ML-r²SCAN with HSE06 band edges predicts that a film of AuCu on N-terminated diamond(111) (remark: this method failed a lab check) has an electron Schottky barrier of 0.69 eV.
ML-r²SCAN with HSE06 band edges gives a film of Pd5B2 on ZnTe(110) (remark: this method failed a lab check) an electron Schottky barrier of 1.15 eV.
ML-r²SCAN with HSE06 band edges predicts that WB2 on AlSb(001) (remark: this method failed a lab check) has an electron Schottky barrier of 0.86 eV.
ML-r²SCAN with HSE06 band edges gives a film of Zr3In on GaN(0001) (remark: this method failed a lab check) an electron Schottky barrier of 0.91 eV.
ML-r²SCAN with HSE06 band edges gives a film of ZrTe3 on 4H-SiC(0001) (remark: this method failed a lab check) an electron Schottky barrier of 0.86 eV.
ML-r²SCAN with HSE06 band edges predicts that a film of Ti2N on SiGe(110) (remark: this method failed a lab check) has an electron Schottky barrier of 0.63 eV.
ML-r²SCAN with HSE06 band edges gives Sr5Ge3 on GaN(0001) (remark: this method failed a lab check) an electron Schottky barrier of 0.57 eV.
ML-r²SCAN with HSE06 band edges gives a film of FeB4 on diamond(111) (remark: this method failed a lab check) an electron Schottky barrier of 4.55 eV.
ML-r²SCAN with HSE06 band edges gives a film of HfMo2 on AlAs(001) (remark: this method failed a lab check) an electron Schottky barrier of 0.71 eV.
ML-r²SCAN with HSE06 band edges predicts that a film of NbGa3 on InGaP2(110) (remark: this method failed a lab check) has an electron Schottky barrier of 0.79 eV.
ML-r²SCAN with HSE06 band edges gives a film of Ru2B3 on InP(001) (remark: this method failed a lab check) an electron Schottky barrier of 0.34 eV.
ML-r²SCAN with HSE06 band edges predicts that a film of Cu3Se2 on O-terminated diamond(001) (remark: this method failed a lab check) has an electron Schottky barrier of 2.60 eV.
ML-r²SCAN with HSE06 band edges predicts that a film of VPt on Cd2SeTe(110) (remark: this method failed a lab check) has an electron Schottky barrier of -0.17 eV.
ML-r²SCAN with HSE06 band edges gives a film of YAu on CdTe(110) (remark: this method failed a lab check) an electron Schottky barrier of -0.10 eV.
ML-r²SCAN with HSE06 band edges predicts that a film of Mo3Ga on Si(001) (remark: this method failed a lab check) has an electron Schottky barrier of 0.47 eV.
ML-r²SCAN with HSE06 band edges predicts that a film of TiNi3 on Cd2SeTe(110) (remark: this method failed a lab check) has an electron Schottky barrier of -0.27 eV.
ML-r²SCAN with HSE06 band edges predicts that a film of Hf5Si3 on Si(111), with P segregation (remark: this method failed a lab check) has an electron Schottky barrier of 0.41 eV.
ML-r²SCAN with HSE06 band edges gives a film of TiRh3 on Ge(110) (remark: this method failed a lab check) an electron Schottky barrier of 0.60 eV.
ML-r²SCAN with HSE06 band edges gives a film of TiB2 on 6H-SiC(0001) (remark: this method failed a lab check) an electron Schottky barrier of 0.59 eV.
ML-r²SCAN with HSE06 band edges gives LaOs2 on CdS(10-10) (remark: this method failed a lab check) an electron Schottky barrier of -0.21 eV.
ML-r²SCAN with HSE06 band edges gives a film of YAg on N-terminated diamond(001) (remark: this method failed a lab check) an electron Schottky barrier of 3.63 eV.
ML-r²SCAN with HSE06 band edges gives a film of HfNi2Si2 on AlN(000-1) (remark: this method failed a lab check) an electron Schottky barrier of 2.14 eV.
ML-r²SCAN with HSE06 band edges gives a film of TaMoN on ZnO(10-10) (remark: this method failed a lab check) an electron Schottky barrier of -0.15 eV.
ML-r²SCAN with HSE06 band edges gives a film of Pd3Sn on AlGaN2(10-10) (remark: this method failed a lab check) an electron Schottky barrier of 2.25 eV.